K0.5Na0.5Ta0.75Nb0.25O3/SrZrO3 heterojunction on a (001) BaSn0.5Ti0.5O3 substrate | an ML model of a dielectric-dependent hybrid with spin–orbit coupling (remark: this method failed a lab check) | VBO (K0.5Na0.5Ta0.75Nb0.25O3 relative to SrZrO3) 0.5 eV
β-AlIn0.25Ga0.75O3/β-Ga2O3 on β-Al0.75Ga1.25O3(−201) | an ML model of a dielectric-dependent hybrid with spin–orbit coupling (remark: this method failed a lab check) | VBO (β-AlIn0.25Ga0.75O3 relative to β-Ga2O3) 0.0 eV
Sr0.5Pb0.5Zr0.25Hf0.75O3/LaInO3 heterojunction on a (001) PbTiO3 substrate | an ML model of a dielectric-dependent hybrid with spin–orbit coupling (remark: this method failed a lab check) | VBO (Sr0.5Pb0.5Zr0.25Hf0.75O3 relative to LaInO3) 0.6 eV
β-Ga2O3/β-Al0.75In0.5Ga0.75O3 heterojunction on a (001) β-Al0.25Ga1.75O3 substrate | an ML model of a dielectric-dependent hybrid with spin–orbit coupling (remark: this method failed a lab check) | VBO (β-Ga2O3 relative to β-Al0.75In0.5Ga0.75O3) -0.2 eV
SrxPb1−xTiO3 (x = 0.5)/LaScO3 heterojunction on a (001) Sr0.5Pb0.5ZrO3 substrate | an ML model of a dielectric-dependent hybrid with spin–orbit coupling (remark: this method failed a lab check) | VBO (Sr0.5Pb0.5TiO3 relative to LaScO3) 0.9 eV
CaSnO3/KNbxSb1−xO3 (x = 0.5) heterojunction on a (001) SrTiO3 substrate | an ML model of a dielectric-dependent hybrid with spin–orbit coupling (remark: this method failed a lab check) | VBO (CaSnO3 relative to KNb0.5Sb0.5O3) -0.2 eV
Sr0.5Pb0.5Zr0.75Ti0.25O3/LaLuO3 heterojunction on a (001) KNbO3 substrate | an ML model of a dielectric-dependent hybrid with spin–orbit coupling (remark: this method failed a lab check) | VBO (Sr0.5Pb0.5Zr0.75Ti0.25O3 relative to LaLuO3) 0.4 eV
β-AlGaO3/β-Ga2O3 heterojunction on a (001) β-Al0.75In0.5Ga0.75O3 substrate | an ML model of a dielectric-dependent hybrid with spin–orbit coupling (remark: this method failed a lab check) | VBO (β-AlGaO3 relative to β-Ga2O3) -0.1 eV
β-Al1.5In0.25Ga0.25O3/β-(AlxGa1−x)2O3 (x = 0.375) heterojunction on a (010) β-In0.25Ga1.75O3 substrate | an ML model of a dielectric-dependent hybrid with spin–orbit coupling (remark: this method failed a lab check) | VBO (β-Al1.5In0.25Ga0.25O3 relative to β-Al0.75Ga1.25O3) -0.2 eV
β-AlInxGa1−xO3 (x = 0.25)/β-(InxGa1−x)2O3 (x = 0.125) heterojunction on a (001) β-Al1.5In0.5O3 substrate | an ML model of a dielectric-dependent hybrid with spin–orbit coupling (remark: this method failed a lab check) | VBO (β-AlIn0.25Ga0.75O3 relative to β-In0.25Ga1.75O3) -0.1 eV
PbHfxSn1−xO3 (x = 0.75)/SrHfxTi1−xO3 (x = 0.25) heterojunction on a (001) SrHf0.25Ti0.75O3 substrate | an ML model of a dielectric-dependent hybrid with spin–orbit coupling (remark: this method failed a lab check) | VBO (PbHf0.75Sn0.25O3 relative to SrHf0.25Ti0.75O3) 0.7 eV
β-AlInxGa1−xO3 (x = 0.5)/β-AlGaO3 heterojunction on a (−201) β-Ga2O3 substrate | an ML model of a dielectric-dependent hybrid with spin–orbit coupling (remark: this method failed a lab check) | VBO (β-AlIn0.5Ga0.5O3 relative to β-AlGaO3) 0.4 eV
β-(InxGa1−x)2O3 (x = 0.125)/β-(AlxIn1−x)2O3 (x = 0.75) heterojunction on a (010) β-In0.25Ga1.75O3 substrate | an ML model of a dielectric-dependent hybrid with spin–orbit coupling (remark: this method failed a lab check) | VBO (β-In0.25Ga1.75O3 relative to β-Al1.5In0.5O3) 0.2 eV
β-AlGaO3/β-Al0.75In0.25GaO3 on β-Al0.25Ga1.75O3(−201) | an ML model of a dielectric-dependent hybrid with spin–orbit coupling (remark: this method failed a lab check) | VBO (β-AlGaO3 relative to β-Al0.75In0.25GaO3) -0.3 eV
Sr0.5Ca0.5HfO3/K0.5Na0.5TaO3 on CaZr0.5Ge0.5O3(001) | an ML model of a dielectric-dependent hybrid with spin–orbit coupling (remark: this method failed a lab check) | VBO (Sr0.5Ca0.5HfO3 relative to K0.5Na0.5TaO3) -0.1 eV
PbTiO3/Ba0.5Ca0.5Sn0.25Ge0.75O3 heterojunction on a (001) LSAT substrate | an ML model of a dielectric-dependent hybrid with spin–orbit coupling (remark: this method failed a lab check) | VBO (PbTiO3 relative to Ba0.5Ca0.5Sn0.25Ge0.75O3) 1.6 eV